junction between aluminum arsenide and In0.5Al0.3125Ga0.1875P on a (001) GaAs substrate by ML-HSE06 + SOC (remark: this method failed a lab check) → ΔEv (AlAs relative to In0.5Al0.3125Ga0.1875P) 0.11 eV